Predictions of a model fitted to DFT for real and hypothetical materials (not first-principles results)

amorphous Al44Sb44Mg12 oxynitride with 17% N
functional: an ML model of a learned potential
volumetric mass density: 4.23 g/cm3

melt-quenched amorphous Te₀.₇₃As₀.₁₅Sb₀.₁₂
functional: an ML model of a learned potential
volumetric mass density: 5.84 g/cm3

melt-quenched amorphous Ti₀.₈₈Si₀.₁₂Ox
functional: an ML model of a learned potential
volumetric mass density: 4.04 g/cm3

amorphous Mg49Al44Si7 oxide
functional: an ML model of a learned potential
volumetric mass density: 2.85 g/cm3